Calculated results with some random noise added

4H-SiC (P6<sub>3</sub>mc, hexagonal), F<sub>i</sub>–Ge<sub>Si</sub> pair by approximate HSE -> binding energy E<sub>b</sub> (positive if bound) for neutral defects -0.45 eV
θ-Al2O3 (C2/m), interstitial H next to interstitial H by approximate HSE -> binding energy E<sub>b</sub> (positive if bound) for H<sub>i</sub><sup>-</sup> + H<sub>i</sub><sup>-</sup> → (H<sub>i</sub>–H<sub>i</sub>)<sup>2-</sup> 0.31 eV
GaN, In<sub>Ga</sub>–Fe<sub>Ga</sub> pair by approximate HSE -> binding energy E<sub>b</sub> (positive if bound) for Fe<sub>Ga</sub><sup>-</sup> + In<sub>Ga</sub><sup>0</sup> → (Fe<sub>Ga</sub>–In<sub>Ga</sub>)<sup>-</sup> -0.09 eV
monoclinic HfO<sub>2</sub> (P2<sub>1</sub>/c, monoclinic), Li<sub>i</sub>–N<sub>O</sub> pair by approximate HSE -> (2+/0) CTL above the VBM 1.01 eV
AlN, Si<sub>Al</sub>–Sc<sub>Al</sub> pair by approximate HSE -> (+/0) CTL above the VBM 4.88 eV
hexagonal GeO<sub>2</sub>, Y<sub>Ge</sub>–Hf<sub>Ge</sub> pair by approximate HSE (remark: Hf_Ge–Y_Ge(0) is lower with its parts further apart; Hf_Ge–Y_Ge(-1) is lower with its parts further apart) -> (0/-) CTL below the CBM 2.88 eV
HfZrO4 (Pc), La on Hf's site next to Ta on Hf's site, an ordered alloy by approximate HSE (remark: some electrons of La_Hf–Ta_Hf(-3) may be the host's own) -> binding energy E<sub>b</sub> (positive if bound) for La<sub>Hf</sub><sup>-</sup> + Ta<sub>Hf</sub><sup>2-</sup> → (La<sub>Hf</sub>–Ta<sub>Hf</sub>)<sup>3-</sup> -0.11 eV